## Ba8Co7O21 (space group Cc)
ML-r²SCAN+U and HSE06 results
static dielectric constant: 19.6

## CaAuY (space group P6$_3$mc), Ca diffusing interstitially, path: the easiest
ML-r²SCAN on a learned potential's paths results
migration barrier: 0.31 eV